# Neural-network predictions for materials that may not exist (not simulated directly)

When Ti₂AlC on Ga₂AsP(001) is calculated with ML-r²SCAN, the energy per unit interface area is -0.23 J/m2.
We ran ML-r2SCAN+rVV10 on a LaRh₂(111) (Fd3̄m)/CuGaSe₂(110) (I4̄2d) stack (remark: this method failed a lab check) and found that its separation work is 2.04 J/m2.